# ML estimates for real and hypothetical materials

compound, space group, system, theory, remark, result
calcium copper aluminum oxide (Ca2CuAlO4), "I4/mcm, no. 140", -, ML-r2SCAN+D4, -, estimated band gap 2.36 eV
CuHg2Be2InTe6, "C2, no. 5", Li_i, "an ML model of the study of a defect (r2SCAN+rVV10, against HSE06's band edges)", further charges may be stable, "defect's formation energy in mid-gap, under the growth that favours it 0.92 eV"
lanthanum gallium arsenide (LaGaAs), "C2/m, no. 12", -, ML-r2SCAN, -, bulk modulus 62 GPa
NbFe3Co4Sb6P, "Cm, no. 8", -, ML-r2SCAN, -, shear modulus 67 GPa
indium gallium nitride (InGa5N4), "P-4m2, no. 115", -, ML-r2SCAN, -, estimated band gap 0.00 eV
"Si/Si0.71875Ge0.28125, strained to Si0.93Ge0.07 (110)", -, -, ML-HSE06 + spin-orbit coupling, this method failed a lab check, electron barrier from the first layer into the second 0.09 eV
U3Cu4, I4/mmm, (001) surface, ML-RPBE, -, adsorption energy of CO by RPBE -1.37 eV
Mg-Zr-Nb-Au compound MgZrNbAu, "C2, no. 5", -, ML-r2SCAN, -, estimated band gap 0.00 eV
Nb3RuPt2, Pmma, -, ML-r2SCAN, -, estimated band gap 0.00 eV
TiTa2O7, P63/mmc, "Ti vacancy, in the growth that favours it most", ML-r2SCAN with HSE06 band edges, further charges may be stable, formation energy with Fermi level in mid gap 5.38 eV
Fe-Rh-Pd compound Fe4Rh2Pd5, "C2/m, no. 12", -, ML-r2SCAN, -, bulk modulus 183 GPa
copper zirconium selenide (Cu4ZrSe4), "I-42m, no. 121", "(1 1 4) surface, from the bulk band edges", ML-r2SCAN+rVV10, -, ionization energy 5.24 eV
SrRa2(PO4)2, "Cm, no. 8", -, ML-r2SCAN+U, -, bulk modulus 66 GPa
hexagonal AlN(10-10)/SiC(110) [F-43m] stack, -, -, ML-r2SCAN+rVV10 with HSE06 band edges, -, valence offset (film less substrate) -1.42 eV
film of ZrGe on diamond(110), -, -, ML-r2SCAN with HSE06 band edges, this method failed a lab check, electron barrier 4.25 eV
LuCuZnSe3, R3m, -, ML-r2SCAN, -, electronic permittivity by r2SCAN 7.66